A fitted model's guesses for possibly hypothetical materials (not calculations).

With ML-r2SCAN+U+rVV10 and HSE06, we obtain for Mn3HfSe4 in P-43m an ε(0) of 8. With ML-r2SCAN and r2SCAN+rVV10, we obtain for Al₂AmS₄ in Cccm, no. 66 an ε(0) of 9.